| Formula | Symmetry | Case | Theory | Remark | Result |
|---|---|---|---|---|---|
| YAlC | Cmcm, no. 63 | (001) facet | ML-RPBE | - | adsorption energy of O by RPBE -2.3 eV |
| C10H13BiBr2O2 | C2/c, no. 15 | - | ML-r²SCAN+rVV10 | - | mean electron effective mass 4 m_e |
| Ca2Ga4Ni3Pd3 | P6/mmm, no. 191 | - | ML-r2SCAN | - | bulk modulus 114 GPa |
| C6H12Cl2O6P2Zn2 | P2_1/c, no. 14 | (10-1) facet, from the bulk band edges | ML-HSE06 | - | ionization energy 7.8 eV |
| Bi2Pd4O11 | C2, no. 5 | - | ML-r²SCANh | - | static dielectric constant 20 |
| aluminum (Al) | P6_3/mmc, no. 194 | dilute solid solution of antimony | ML-r2SCAN | - | heat of solution from its element 1.3 eV |
| In0.1875Al0.8125P/In0.375Ga0.625As interface, (001) orientation, at the in-plane lattice constant of GaP | - | - | ML-HSE06 + SOC | this method failed a lab check | electron barrier from the first layer into the second 0.0 eV |
| rhombohedral Bi2Se3 (0001) covered by cubic NaF (100) | - | - | ML-r²SCAN+rVV10 with HSE06 band edges | - | valence offset (film less substrate) -2.7 eV |
| a-Bi0.49Ta0.28Ge0.18La0.05O1.87 | - | - | ML-r2SCAN | a learned potential made the glass | static dielectric constant 22 |
| Fm-3m PbS(100) on P63mc ZnO(10-10) | - | - | ML-r²SCAN+rVV10 with HSE06 band edges | - | valence offset (film less substrate) 2.0 eV |
| Pt3Be/amorphous HfSiO4 gate stack | - | - | ML-r2SCAN | a learned potential made the glass | unrelaxed work of separation 1.1 J/m² |
| CsBP2Se6S | C2, no. 5 | - | ML-HSE06 | - | estimated band gap 2.4 eV |